Surrogate-model predictions

At the estimated HSE06 hybrid DFT level, a defect pair of copper replacing hafnium and a fluorine interstitial (Cu_Hf–F_i) in monoclinic HfO2 (P21/c, #14) shows an association energy ((Cu_Hf-F_i)[−1] from Cu_Hf[−1] + F_i[0], isolated defects minus complex) of 1.36 eV. According to ML-HSE06 hybrid DFT, Al on Mg's site next to Ti on Mg's site in MgO (Fm-3m) has an association energy ((Al_Mg-Ti_Mg)[0] from Al_Mg[+1] + Ti_Mg[0] + e⁻, isolated defects minus complex) of 0.14 eV.